Estimates for ideal, clean interfaces

{"formula": "tetragonal InGaSb2(100) [zincblende (110)] grown on monoclinic InNbO4(110)", "xc": "ML-estimated r2SCAN+rVV10", "work per unit area to separate the interface into two free surfaces [J/m2]": 0.8}
{"formula": "cubic HfRu(100) grown on hexagonal La(0001)", "xc": "ML-estimated r2SCAN+rVV10", "work per unit area to separate the interface into two free surfaces [J/m2]": 4.22}
{"formula": "cubic Li(110) grown on tetragonal V3B2(100)", "xc": "ML-estimated r2SCAN+rVV10", "work per unit area to separate the interface into two free surfaces [J/m2]": 2.45}
{"formula": "Al3Sc(111) in contact with orthorhombic perovskite-type LaInO3(001)", "xc": "ML-estimated r2SCAN+rVV10", "remark": "this method failed a lab check: a work of adhesion's change between two substrates", "reversible work per unit area to separate the interface into two free surfaces [J/m2]": 2.16}
{"formula": "tetragonal CuBS2(110) grown on tetragonal AgGaSe2(110)", "xc": "ML-estimated r2SCAN+rVV10", "work per unit area to separate the interface into two free surfaces [J/m2]": 0.35}
{"formula": "hexagonal Ta2AlC(0001) grown on cubic PrN(100)", "xc": "ML-estimated r2SCAN+rVV10", "remark": "this method failed a lab check: work of separation", "work per unit area to separate the interface into two free surfaces [J/m2]": 2.59}
{"formula": "tetragonal MoSi2(110) grown on cubic Mo3Si(111)", "xc": "ML-estimated r2SCAN+rVV10", "work per unit area to separate the interface into two free surfaces [J/m2]": 4.13}
{"formula": "Pm-3m LaB6(111) on Fm-3m DyH2(111)", "xc": "ML-estimated r2SCAN+rVV10", "work per unit area to separate the interface into two free surfaces [J/m2]": 1.59}